Neural-network predictions for possibly hypothetical materials (not calculations):

1. MoSe2Cl2 (Fmm2): ML-DFT-HSE06 estimated band gap 2.1 eV
2. Mg36Ti8Au15C6N5 (C2/m): ML-DFT-r2SCAN ΔHf -0.6 eV atom⁻¹
3. YBeAlGeO₆ (C2), (221̄) surface plane: ML-DFT-r2SCAN surface formation energy 1.4 J m⁻²
4. largely disordered ZnZr gate on HfO₂: ML-DFT-r2SCAN (remark: a learned potential made the glass; this method failed a lab check) EWF 3.6 eV